Estimated by a model fitted to DFT

When diffusing Se interstitials [-2] in Ga2O3 in C2/m (β-phase) is calculated with ML-r2SCAN, the energy barrier for diffusion (excluding formation) is 1.03 eV.

When the nearest-neighbour configuration of Re on the Mo sublattice and interstitial N in bulk 2H-MoS2 is calculated with ML-estimated HSE06 (remark: shallow levels aren't counted), the transition level below conduction band (+1/0) is 1.11 eV.

We ran ML-predicted HSE06 on a nearest-neighbor pair of a vacant C site and a P_C substitution in 4H-SiC and found that its binding energy (positive if they attract) (P_C(+1) + v_C(+2) → P_C–v_C(+3)) is -0.5 eV.

We ran surrogate HSE06 on S substituting for O immediately neighbouring one F atom in an interstitial position in polar orthorhombic HfO2 in Pca21 and found that its association energy for S_O(+4) + F_i(+1) → S_O–F_i(+5) is 2.63 eV.

When the In_Si-Zn_Si pair in diamond cubic Si is calculated with estimated HSE06, the binding energy in the neutral charge state is 1.47 eV.

We ran ML-predicted HSE06 on Li on Cu's site next to W on Cu's site in cuprite Cu2O and found that its pair binding energy at total charge 0 is 0.08 eV.

When a complex of N substituting for O and a Sr_Sn substitution in α-SnO is calculated with ML-estimated HSE06, the binding energy in the neutral charge state is 0.13 eV.

When Ca on Si's site next to Re on Si's site in β-Si3N4 is calculated with surrogate HSE06 (remark: shallow levels aren't counted), the ε(-2/-3) − E_V is 5.23 eV.

When the nearest-neighbour pair of an extra F atom between lattice sites and an extra K atom between lattice sites in 2H-WS2 in P63/mmc is calculated with ML-predicted HSE06, the binding energy (positive if they attract) (Fermi level at the conduction band's bottom) is 0.64 eV.

When C at an interstitial site as a nearest neighbour of the Cl_i defect in h-BN is calculated with ML-predicted HSE06, the Fermi-level-dependent binding energy at mid-gap is 2.21 eV.

We ran ML-estimated HSE06 on Na interstitial in the +1 charge state in rhombohedral LiTaO3 and found that its energy barrier for diffusion (excluding formation) is 1.41 eV.

When Sr occupying one Zr site paired with the Sn_Zr substitutional defect at nearest-neighbour distance in ZrSiO4 in I41/amd is calculated with ML-HSE06, the binding energy of the pair in charge state -4 is -1.02 eV.